compound	space group	method	modulus of rigidity [GPa]
Ra(SCN)2	C2/c	ML-DFT (r2SCAN)	8
C12H11IN2S	P-1	ML-DFT (r2SCAN)	4.1
LiBC	P63/mmc	ML-r2SCAN+rVV10	145
Li4Zr7Zn2Si3N3	P4/mmm	ML-DFT (r2SCAN)	84
P20H26As4	P-1	ML-r2SCAN+rVV10	4.4
Ti3Tl2Ag4O9	P-3	ML-r2SCAN+U	23
CuHgInTe3	Cm	ML-r2SCAN+rVV10	18
CaIrAs	P2_13	ML-r2SCAN+rVV10	19
C6H18I2N2O2	P-1	ML-r2SCAN+rVV10	5
AlIn3Ga12As16	P-1	ML-r2SCAN+rVV10	41
Pd2AuSe3	P-3m1	ML-DFT-LDA	23
Dy2Ti3Si4	P4_12_12	ML-DFT (r2SCAN)	84
TiWCo3	Cmcm	ML-DFT (r2SCAN)	96
BaPt2Al9	I4_1/amd	ML-DFT (r2SCAN)	46
Hf3VS3N	P-3m1	ML-DFT (r2SCAN)	89
GeAuSe6S2	R-3	ML-r2SCAN+rVV10	11